MnMg/a-HfO2 interface by ML-r2SCAN (remark: a learned potential made the glass; this method failed a lab check) -> effective work function of the metal on the dielectric 3.27 eV
crystalline TiZrN2/a-HfSiO4 interface by ML-r2SCAN (remark: a learned potential made the glass; this method failed a lab check) -> effective work function of the metal on the dielectric 3.78 eV
Ta3Pt on amorphous HfO2 by ML-r2SCAN (remark: a learned potential made the glass; this method failed a lab check) -> effective work function of the metal on the dielectric 3.80 eV
Cr3Lu/a-HfSiO4 interface by ML-r2SCAN (remark: a learned potential made the glass; this method failed a lab check) -> effective work function of the metal on the dielectric 3.78 eV